{"compound": "cubic TbNiSb(110) on top of cubic BaZrO₃(100)", "method": "ML-r2SCAN+rVV10", "remark": "this method failed a lab check", "work of separation [J/m²]": 1.39}